Surrogate-model predictions

- rhombohedral MoS2(0001) on top of hexagonal GaN(11-20): estimated r2SCAN+rVV10 interface separation energy 0.35 J/m²